formula	space group	case	functional	remark	result
CuAu(101)/LaOCl(001) (matlockite type)	-	-	ML-r²SCAN+rVV10 with HSE06 band edges	-	electron barrier 2.08 eV
Ti$_{3}$C$_{2}$Cl$_{2}$–1L-MoSSe (S side down) interface	-	-	ML-r²SCAN+rVV10	-	unrelaxed work of separation 0.29 J/m²
CaSr$_{2}$Ga$_{2}$N$_{4}$	Cm	at a temperature of 300 K	ML-r²SCAN	-	isotopically pure lattice thermal conductivity 4.6 W/(m K)
bcc Nb	-	indium dissolved at low concentration	ML-r²SCAN	-	heat of solution from its element -0.33 eV
amorphous SiO$_{2}$/HfO$_{2}$ stack with an oxide layer whose cations are 75% vanadium and 25% europium	-	-	ML-r²SCAN	a learned potential made the glass; this method failed a lab check; the HfO2 is largely crystalline	threshold shift -0.255 V
Sr3HfTc2O12	Pbam	(010) surface, from the bulk band edges	ML-HSE06	-	ionization energy 6.81 eV
YAu2GaAl	P4/nmm	-	ML-r²SCAN	-	formation energy -0.73 eV/atom
Cs$_{3}$Eu$_{2}$Cl$_{6}$F$_{3}$(0001) surface	P$\bar{3}$m1	-	ML-r²SCAN	-	surface energy 0.13 J/m2
YFeO$_{3}$(100) with a KCl(100) overlayer	-	-	ML-r²SCAN+rVV10 with HSE06 band edges	-	valence offset (film less substrate) -1.41 eV
RhTe$_{2}$–1L-HfSe$_{2}$ interface	-	-	ML-r²SCAN+rVV10 with HSE06 band edges	this method failed a lab check	electron barrier 0.33 eV
KLiReF$_{6}$	P$\bar{3}$1c	-	ML-HSE06	-	electronic permittivity 2.01
Ga$_{25}$Sb$_{19}$Te$_{56}$ glass	-	-	ML-r²SCAN+D3	a learned potential made the glass	formation energy -0.18 eV/atom
amorphous In90Co6Ga4 oxide	-	-	ML-r²SCAN with HSE06's shift	a learned potential made the glass; this method failed a lab check	estimated Tauc gap 2.04 eV
LaSeF(10$\bar{1}$2) with a Cu$_{3}$TaSe$_{4}$(110) overlayer, coincidence cell 2	-	-	ML-r²SCAN+rVV10 with HSE06 band edges	-	valence offset (film less substrate) 0.39 eV
BaSr$_{3}$In	P2$_{1}$/c	-	ML-r²SCAN	-	bulk modulus 14.2 GPa
Tl$_{2}$Bi$_{2}$SeTe$_{3}$(011) surface	P$\bar{1}$	-	ML-r²SCAN+rVV10	-	ionization energy 4.82 eV
Al$_{0.64}$Si$_{0.36}$O$_{x}$N$_{y}$ glass (N/(N+O) = 0.34)	-	-	ML-r²SCAN	a learned potential made the glass	estimated gap with tail states 3.33 eV
Ta$_{2}$O$_{5}$-Ga$_{2}$O$_{3}$-ZrO$_{2}$-GeO$_{2}$ glass (14 mol% Ga$_{2}$O$_{3}$, 14 mol% ZrO$_{2}$ and 10.5 mol% GeO$_{2}$, balance Ta$_{2}$O$_{5}$)	-	-	ML-r²SCAN+rVV10	a learned potential made the glass	density 6.88 g/cm³
MgNi$_{20}$Pb$_{2}$B$_{6}$(111) surface	Fm$\bar{3}$m	-	ML-r²SCAN	-	adsorption energy of H by r2SCAN -0.77 eV
NiCu5SiGe	Pm	(010) surface	ML-RPBE	-	adsorption energy of H by RPBE -0.26 eV
BiBr$_{3}$	R$\bar{3}$	-	ML-r²SCAN+rVV10	-	mean electron effective mass 1.07 m_e
CuZnF$_{4}$(001) surface	P2$_{1}$/c	from the bulk band edges	ML-r²SCAN+U	-	ionization energy 7.93 eV
Ta$_{2}$Se–1L-ZrSe$_{2}$ interface	-	-	ML-r²SCAN+rVV10 with HSE06 band edges	this method failed a lab check	electron barrier 0.21 eV
amorphous Al35Si35Na30 oxide	-	-	ML-r²SCAN+rVV10	a learned potential made the glass	formation energy -2.93 eV/atom
junction between Si$_{1-x}$Ge$_{x}$ (x = 0.125) and GaAs on a (001) GaAs substrate	-	-	ML-HSE06+SOC	this method failed a lab check	electron barrier from the first layer into the second 0.55 eV
Ba$_{5}$Pt$_{2}$O$_{9}$	P321	yttrium incorporated on the barium sublattice (Y$_\text{Ba}$)	ML-r²SCAN with HSE06 band edges	further charges may be stable	transition level above valence band (0/-1) 2.40 eV
Mg2Pd7V2Be32C26	P4/mmm	-	ML-PBEsol	-	formation energy -0.16 eV/atom
junction between β-(Al$_{x}$Ga$_{1-x}$)$_{2}$O$_{3}$ (x = 0.375) and β-Al$_{0.25}$In$_{0.25}$Ga$_{1.5}$O$_{3}$ on a (001) β-AlGaO$_{3}$ substrate	-	-	an ML model of a dielectric-dependent hybrid+SOC	this method failed a lab check	electron barrier from the first layer into the second -0.75 eV
junction between In$_{x}$Ga$_{1-x}$As (x = 0.4375) and In$_{0.5}$Al$_{0.5}$As$_{0.875}$Sb$_{0.125}$ on a (001) GaSb substrate	-	-	ML-HSE06+SOC	this method failed a lab check	hole barrier from the first layer into the second 0.20 eV
In$_{25}$Si$_{40}$Te$_{35}$ glass	-	-	ML-r²SCAN+rVV10	a learned potential made the glass	formation energy -0.02 eV/atom
Rb$_{3}$Mg$_{3}$AuSe$_{4}$O$_{4}$	R3	-	ML-r²SCAN+rVV10	-	static dielectric constant 8.1
MoS$_{3}$(10$\bar{1}$0) surface	P31c	-	ML-r²SCAN+U	-	ionization energy 5.53 eV